Machine-learning estimates, not calculations

estimated r2SCAN+rVV10 gives an Ibam Ti6Ge5(110)/I4/mmm In(001) stack an ideal work of separation of 2 J/m2.